compound & space group & case & functional & remark & result \\
\hline
In6WO12 & R-3 & vacancy on the tungsten sublattice, at the defect's most favorable μ limit & ML-r²SCAN with HSE06 band edges & further charges may be stable & formation energy with Fermi level in mid gap 7.8 eV \\
ScIn5GaAl5TeSe17 & P1 & substitutional nickel on the aluminum site & an ML model of the study of a defect (r²SCAN, against HSE06's band edges) & further charges may be stable & defect's formation energy in mid-gap, under the growth that favours it 0.9 eV \\
InSeF & C2/m & substitutional sulfur on the fluorine site, at the defect's most favorable μ limit & ML-r²SCAN+rVV10 with HSE06 band edges & further charges may be stable & formation energy with Fermi level in mid gap 1.3 eV \\
RbLiZrS3 & P21/m & substitutional fluorine on the sulfur site, at the defect's most favorable μ limit & ML-r²SCAN with HSE06 band edges & further charges may be stable & formation energy with Fermi level in mid gap -0.1 eV \\
Na2HgO2 & I4/mmm & substitutional lithium on the mercury site, at the defect's most favorable μ limit & ML-r²SCAN with HSE06 band edges & further charges may be stable & formation energy with Fermi level in mid gap 1.3 eV \\
Ba3Li3Al6FeO15 & Amm2 & native iron interstitial, at the defect's most favorable μ limit & ML-r²SCAN with HSE06 band edges & further charges may be stable & formation energy with Fermi level in mid gap 1.9 eV \\
Ca3BiTe & Cmce & Te vacancy, in the growth that favours it most & ML-r²SCAN with HSE06 band edges & further charges may be stable & formation energy with Fermi level in mid gap 1.0 eV \\
monoclinic Al2Mo3O12 & - & phosphorus interstitial & an ML model of the study of a defect (r²SCAN, against HSE06's band edges) & further charges may be stable & defect's formation energy in mid-gap, under the growth that favours it 4.2 eV \\